All values below are estimates from a machine-learned model of what the named method would give, not calculations or measurements. Some random noise has been added.

For the energy of segregation (dopant at the optimal interface site minus dopant in the semiconductor) for interstitial Mn where Mo meets Si(001) (remark: an idealized interface), the ML-r²SCAN value is -2.40 eV.
If you need the bulk-to-interface transfer energy (dopant energy at the best interface site minus that in the semiconductor) for a substitutional Sb atom at the Na/Ge(111) interface (remark: an idealized interface), ML-r²SCAN gives -1.33 eV.
We consider Ta at an interstitial site at the Mo/Si(001) interface (remark: an idealized interface), for which the ML-r²SCAN bulk-to-interface transfer energy (dopant energy at the best interface site minus that in the semiconductor) is about -2.20 eV.
The predicted segregation energy per dopant atom for a substitutional Mg atom sitting between the Rh₂Si film and the Si(110) surface (remark: an idealized interface), using ML-r²SCAN, is about -2.98 eV.
For the dopant segregation energy for C on the Si sublattice at the interface of Si(001) with an overlayer of CuS₂ (remark: an idealized interface), the ML-r²SCAN value is -0.5 eV.
If you need the segregation energy (best interface site versus semiconductor bulk, negative values favour pile-up) for the vanadium interstitial located at the Ge(110)/CuGa₂ boundary (remark: an idealized interface), ML-r²SCAN gives about -3.1 eV.
For a system consisting of the Rh₂Ge/SiGe(001) interface with a single Ti interstitial (remark: an idealized interface), the ML-r²SCAN bulk-to-interface transfer energy (dopant energy at the best interface site minus that in the semiconductor) is -1.7 eV.
With ML-r²SCAN, the interface segregation energy (lowest-energy interface site minus semiconductor bulk site) for interstitial B at the interface of Si(001) with an overlayer of Hf₂Ni (relaxed from COD 1524523) (remark: an idealized interface) is -2.8 eV.
The ML-r²SCAN number for the segregation energy per atom (most stable interface position minus a position inside the semiconductor) of the IrSn₂/Si(110) interface with a single Cu interstitial (remark: an idealized interface) is -2.0 eV.
Applied to a single Na interstitial sitting between the amorphous Al₂Si₂O₇ film and the Ge(001) surface (remark: an idealized interface; a learned potential made the glass), ML-r²SCAN gives the interface segregation energy (lowest-energy interface site minus semiconductor bulk site) as -4.21 eV.
The ML-r²SCAN data give the best-site segregation energy (interface minus semiconductor interior) for a single Au interstitial at the buried interface of VN-covered Si(110) (remark: an idealized interface) as -1.63 eV.
The interface segregation energy (lowest-energy interface site minus semiconductor bulk site) that ML-r²SCAN assigns to interstitial Li located at the Si(001)/Ni₃Sn₄ boundary (remark: an idealized interface) is -1.03 eV.
Going by ML-r²SCAN, the interfacial segregation energy (energy at the preferred interface site, taking the semiconductor interior as zero) for substitutional S located at the SiGe(001)/Ti₅Si₃ (Mn5Si3 type) boundary (remark: an idealized interface) should be -3.5 eV.
Question: For Te on the Ge sublattice at the Er₃Si₅ (AlB2 type with ordered vacancies)/Ge(110) interface (remark: an idealized interface), what is the segregation energy per dopant atom in ML-r²SCAN? Answer: about -3.2 eV.
For reference, the ML-r²SCAN interfacial segregation energy for the Ni₂Ge/Ge(001) heterointerface hosting an extra Ru atom between lattice sites (remark: an idealized interface) is -3.1 eV.
